Machine-learning estimates, not calculations

When P6/mmm LaGa2(10-12) on P42/mnm SnO2(101) is calculated with surrogate r2SCAN+rVV10 (remark: this method failed a lab check: work of separation), the work of separation (WoS) is 2.98 J/m².
When Immm V3B4(001) on Fd-3m LiZn(100) is calculated with surrogate r2SCAN+rVV10, the work of separation (WoS) is 3.55 J/m².
When the trigonal HfTe2 (0001)/fcc Cu (100) interface is calculated with surrogate r2SCAN+rVV10, the work of separation (WoS) is 1.07 J/m².
When the cubic LaRh2 (111)/D022 NbGa3 (101) interface is calculated with surrogate r2SCAN+rVV10, the work of separation (WoS) is 3 J/m².
We ran surrogate r2SCAN+rVV10 on the cubic RbI (110)/rhombohedral BaNiF6 (11-20) interface and found that its work of separation (WoS) is 0.4 J/m².
We ran surrogate r2SCAN+rVV10 on the anti-ThCr2Si2-type La2BiO2 (101)/cubic RuAl (111) interface and found that its work of separation (WoS) is 2.67 J/m².
When R-3m Sr2NBr(10-14) on P-3m1 HfS2(0001) is calculated with surrogate r2SCAN+rVV10, the work of separation (WoS) is 0.53 J/m².
When the hcp Lu (10-10)/fcc Co (111) interface is calculated with surrogate r2SCAN+rVV10, the work of separation (WoS) is 3.77 J/m².